Properties predicted by machine learning for known or invented materials:

Formula, Symmetry, Functional, Result
Rb2ZrSe3, "C2/m, no. 12", "ML-HSE06, on the structure from r2SCAN", HSE06 electronic dielectric constant 5.14
Cs2Er2MoO4(AsO4)2, "P2_12_12_1, no. 19", ML-PBE0, optical dielectric constant 2.70
BaSrMgWO6, "Cmce, no. 64", ML-HSE06 hybrid DFT, optical dielectric constant 3.97
CaMgAlAsO6, "P2_1, no. 4", ML-r2SCAN meta-GGA, r2SCAN high-frequency relative permittivity 3.58
In2Ge2S3, "P2_1, no. 4", ML-r2SCAN and r2SCAN+rVV10, optical dielectric constant 11.4
Sr7Ti2Ta4O21, "R-3m, no. 166", ML-HSE06 hybrid DFT, optical dielectric constant 4.34
Ga7Te10, R32, ML-r2SCAN meta-GGA, r2SCAN high-frequency relative permittivity 8.8
RbAg3Pr2O5, Cmcm, ML-HSE06 hybrid DFT, optical dielectric constant 4.36
CdInAlTe4, "I-4, no. 82", ML-r2SCAN meta-GGA, r2SCAN high-frequency relative permittivity 7.85
Ca4BiO(BO3)3, "Cm, no. 8", ML-r2SCAN and HSE06, optical dielectric constant 3.17
TlAlCl6, P21212, ML-r2SCAN and r2SCAN+rVV10, optical dielectric constant 3.25
Y2TeS2, "Immm, no. 71", ML-HSE06 hybrid DFT, optical dielectric constant 5.81
Cu2MgSiSe2S2, Pmn21, ML-r2SCAN and HSE06, optical dielectric constant 5.92
Ge2TiO6, P42/nmc, ML-HSE06 hybrid DFT, optical dielectric constant 4.26
MgSb4Te7, "Ia-3d, no. 230", ML-r2SCAN meta-GGA, optical dielectric constant 27.9
Y3BeBO7, "P6_3, no. 173", ML-r2SCAN meta-GGA, r2SCAN high-frequency relative permittivity 3.71
Bi3Tl5Se12, "Ia-3d, no. 230", ML-HSE06+D3, optical dielectric constant 12.8
Zn3P2S8, "I-4m2, no. 119", ML-r2SCANh, optical dielectric constant 4.89
AlGeTe3, "R-3, no. 148", ML-HSE06 hybrid DFT, optical dielectric constant 10.0
Na6OTe2, "Pm, no. 6", ML-r2SCAN meta-GGA, r2SCAN high-frequency relative permittivity 4.10
LaAlAs2, "P2_1/c, no. 14", ML-HSE06 hybrid DFT, optical dielectric constant 10.9
Cd2FeO3F, "P4/nmm, no. 129", ML-HSE06 hybrid DFT, optical dielectric constant 4.19
ordered Mg0.5Zn0.5Te, "P-4m2, no. 115", ML-HSE06 hybrid DFT, optical dielectric constant 6.08
Mg16OSe8S7, I-42m, ML-r2SCANh, optical dielectric constant 3.99
Ca2VTe2O9, "Cc, no. 9", ML-HSE06 hybrid DFT, optical dielectric constant 3.87
FeGaO3, "P1, no. 1", ML-HSE06 hybrid DFT, optical dielectric constant 4.62
ZnIn2Te4, "I-42m, no. 121", ML-r2SCAN+rVV10 and PBEsol+U, optical dielectric constant 9.7
LiGaGe2O6, "C2/c, no. 15", ML-HSE06 hybrid DFT, optical dielectric constant 3.20
K3Li3Be2Hg6Se11, "P-1, no. 2", ML-HSE06 hybrid DFT, optical dielectric constant 5.84
Ca2Sn2AsP3, "C2, no. 5", ML-r2SCAN and r2SCAN+rVV10, optical dielectric constant 8.5
C6H5Cu2N5, "C2/c, no. 15", ML-r2SCAN meta-GGA, r2SCAN high-frequency relative permittivity 3.60
Cu2ZnGeS4, "I-4, no. 82", ML-r2SCAN meta-GGA, r2SCAN high-frequency relative permittivity 8.2